Predictions of a model fitted to DFT for materials that may not exist (not simulated directly):

[ML-HSE] SrNa2GeO4 in I-42m: high-frequency dielectric constant = 2.80
[ML-r²SCAN] Nb15MnSmBa7O48 in P1: enthalpy of formation = -3.09 eV atom⁻¹
[an ML model of the study of a defect (r2SCAN+rVV10, against HSE06's band edges, with one trapped carrier's self-interaction removed)] Ta2Sn2O7 in C2/c, F_O defect (remark: further charges may be stable): ΔEf of the defect at midgap under optimal growth conditions for its formation = 0.33 eV
[ML-r2SCAN+rVV10] Au(001) on a Ti-terminated Ti2SC(0001) substrate (remark: this method failed a lab check): ideal work of separation (W_sep) = 4.32 J m-2
[ML-r²SCAN] Ta5Mn3 in I4/mcm, (100) surface: surface energy γ = 2.83 J m-2
[ML-r2SCAN, quasi-harmonic to first order] Pt9Cr3TiY3CN3 in P3m1: direction-averaged linear expansion coefficient αL(300 K) computed with the r2SCAN functional = 8.4 ×10⁻⁶ K⁻¹
[ML-r²SCAN] Bi2AuSb in I4/mmm: enthalpy of formation = 0.07 eV atom⁻¹
[ML-r2SCAN+rVV10] amorphous In52Zn38Sn10 oxide (remark: a learned potential made the glass): modulus of elasticity in tension = 107 GPa
[ML-r2SCAN+rVV10] Au(110)/1L SnO: work per unit area to rigidly separate the interface = 1.25 J m-2
[ML-r²SCAN] Ir4Mg8Sr in I4/mmm: shear modulus = 42.6 GPa
[ML-r²SCAN] ZnRb2H4 in Pnma: shear modulus = 10.9 GPa
[ML-r2SCAN and r2SCAN+rVV10] Cu2Be2Te2S in C2/m: static k value = 11.9
[ML-r2SCAN+rVV10] Ni2Al13MgY3(001) surface in Cmmm: work function = 4.06 eV
[ML-HSE] AuOF(101) surface in Pnma, from the bulk band edges: IP = 8.94 eV
[ML-DD-RSH-CAM] Ni6MgBa2O6Br6 in R-3, Co_Mg defect (remark: further charges may be stable): donor level (+/0) above Ev = 1.40 eV
[ML-r²SCAN] film of W3Ta on a-SiO2 (remark: a learned potential made the glass; this method failed a lab check): EWF = 4.11 eV
[ML-r2SCANh] Tb3ONSe2 in C2/m (remark: without LO-TO splitting): highest phonon wavenumber at q = 0 (without LO–TO splitting) = 640 1/cm
[ML-r2SCAN+rVV10] orthorhombic NbB(010)/SnSe(010) [Cmcm] junction (remark: this method failed a lab check): separation work = 2.55 J m-2
[ML-HSE] Ge8Se7Te(101) surface in I-4m2, from the bulk band edges: IP = 4.96 eV
[ML-GGA-PBEsol] CuTa3(321) surface in Pm-3n: surface energy γ = 2.65 J m-2
[ML-r²SCAN] CaFe6As6 in Immm: shear modulus = 54 GPa
[ML-r²SCAN] Ca3V on amorphous Al2O3 (remark: a learned potential made the glass; this method failed a lab check): EWF = 3.29 eV
[ML-r2SCAN+rVV10] non-crystalline Ge5Te22Se73 (remark: a learned potential made the glass): ρ = 4.63 g/cm³
[ML-r2SCAN+rVV10] Ta(111)/1L ZrSe2: work per unit area to rigidly separate the interface = 2.25 J m-2
[ML-r2SCAN+rVV10] Bi6Be2Se8O3(10-1) surface in P1: IP = 5.11 eV
[ML-r2SCAN+rVV10] AgYBaTe3 in P2, temp. 300 K: lattice thermal conductivity without isotope scattering = 1.10 W m⁻¹ K⁻¹
[ML-HSE] Ga4SrO7(21-30) surface in P63/m, from the bulk band edges: IP = 7.65 eV
[ML-r2SCAN+rVV10 with HSE06 band edges] orthorhombic NdRhO3(100)/orthorhombic SrCaSn(100) interface (remark: 4f levels left out): barrier height for holes going from the film to the substrate = -1.25 eV
[ML-r2SCAN+rVV10] BaSeF6 in P21/c: predicted energy band gap = 5.18 eV
[ML-r2SCAN+rVV10] non-crystalline (Ta2O5)0.51(La2O3)0.49 (remark: a learned potential made the glass): modulus of elasticity in tension = 85 GPa
[ML-r2SCAN+rVV10 with HSE06 band edges] trigonal GeO2(10-10)/rhombohedral Sb2TeSe2(0001) interface: barrier height for holes going from the film to the substrate = -3.48 eV
[ML-r2SCAN+rVV10 with HSE06 band edges] Pm-3m ScPd3(111) on I4/mmm Ba2ZrO4(001) (remark: this method failed a lab check): electron Schottky barrier = 0.77 eV